Estimates, from a fitted model

compound | ML-estimated refractive index
AgMoF6 is 1.6
Si2H8TeCl6 is 1.6
MgSnAs2 is 3.2
Cu0.9Pd0.1CSN is 2.2
MgPH5 is 1.9
Na2Sn7Bi2WO18 is 2.2
BaTe0.8S0.2 is 2.4
CuH4NF3 is 1.5
LiErSe1.7S0.3 is 2.5
RbAg(CAs)2 (P-31c) is 2.1
K13As3Pd6S20 is 2.2
CdSiN2 is 2.3
Zn3SiO4F2 (#62) is 1.7
Ca6Er2Zr4O17 is 2.0
Li0.88Na0.12NO3 is 1.6
CoAs4H2N4 (P21/c) is 2.5
BaCuP3N5O2 is 2.0
Li2RhH4ClO4 is 1.7
CsZn2BCl2O3 is 1.6
ZnP2C2 is 2.2
K2Mg4Si6O17 is 1.6
Li2SeBr6 is 2.2
PrGdO3 is 2.1
Ba2CCl2O3 is 1.7